According to ML-DFT-r2SCAN, amorphous Bi43Ge34Ti23 oxide (remark: a learned potential made the glass) has a static relative permittivity of 19.7.
At the ML-DFT-r2SCAN level, amorphous Cu61Hf34La5 oxide (remark: a learned potential made the glass) shows a static relative permittivity of 17.1.
According to ML-DFT-r2SCAN, non-crystalline lutetium zirconium oxide (Lu0.51Zr0.49O1.745) (remark: a learned potential made the glass) has a static relative permittivity of 19.3.
At the ML-DFT-r2SCAN level, non-crystalline germanium titanium lanthanum oxide (Ge0.53Ti0.25La0.22O1.89) (remark: a learned potential made the glass) shows a static relative permittivity of 14.3.
According to ML-DFT-r2SCAN, non-crystalline Se-S-Ga (10 at.% S and 6 at.% Ga, balance Se) (remark: a learned potential made the glass) has a static relative permittivity of 8.6.
At the ML-DFT-r2SCAN level, non-crystalline SiAlON (30 at.% Si, 6.6 at.% Al, 50.8 at.% O and 12.7 at.% N) (remark: a learned potential made the glass) shows a static relative permittivity of 5.24.
At the ML-DFT-r2SCAN level, amorphous Ti62In17Al15Ga6 oxide (remark: a learned potential made the glass) shows a static relative permittivity of 22.3.
At the ML-DFT-r2SCAN level, amorphous Ge46Ga23Se31 (remark: a learned potential made the glass) shows a static relative permittivity of 18.0.